Predictions of a model fitted to DFT for real and hypothetical materials (not calculations)

ML-r²SCAN+rVV10 shifted to the HSE06 gap gives PdCaCl3 (R-3, No. 148) a direct optical absorption coefficient α at λ = 589 nm of 3 per μm.
ML-r²SCAN shifted to the HSE06 gap predicts that FrAgInF5 (C2/c) has a direct optical absorption coefficient α at λ = 589 nm of 0 per μm.
ML-r²SCAN+U shifted to the HSE06 gap predicts that NaCoScF6 (P-31c, No. 163) has a direct optical absorption coefficient α at λ = 589 nm of 0 per μm.
ML-r²SCAN shifted to the HSE06 gap predicts that KSnS2F (Pm, No. 6) has a direct optical absorption coefficient α at λ = 589 nm of 0 per μm.
ML-r²SCAN shifted to the HSE06 gap predicts that Cu3(AsO4)2 (R3, No. 146) has a direct optical absorption coefficient α at λ = 589 nm of 0 per μm.
ML-r²SCAN shifted to the HSE06 gap gives LaV2O6(IO3) (Pbcm, No. 57) a direct optical absorption coefficient α at λ = 589 nm of 0 per μm.
ML-r²SCAN+rVV10 shifted to the HSE06 gap predicts that ZrOF2 (Pnna) has a direct optical absorption coefficient α at λ = 589 nm of 0 per μm.
ML-r²SCAN+rVV10 shifted to the HSE06 gap predicts that C7H8S (P2_1/c, No. 14) has a direct optical absorption coefficient α at λ = 589 nm of 0 per μm.
ML-r²SCAN shifted to the HSE06 gap predicts that CdAg2(SeO3)2 (C2/m, No. 12) has a direct optical absorption coefficient α at λ = 589 nm of 0 per μm.
ML-r²SCAN+rVV10 shifted to the HSE06 gap gives RbKLiBr3 (P2_1/m, No. 11) a direct optical absorption coefficient α at λ = 589 nm of 0 per μm.
ML-r²SCAN shifted to the HSE06 gap gives CaB2C2 (Pm) a direct optical absorption coefficient α at λ = 589 nm of 30 per μm.
ML-r²SCAN+rVV10 shifted to the HSE06 gap predicts that PbCl6 (P-1, No. 2) has a direct optical absorption coefficient α at λ = 589 nm of 0 per μm.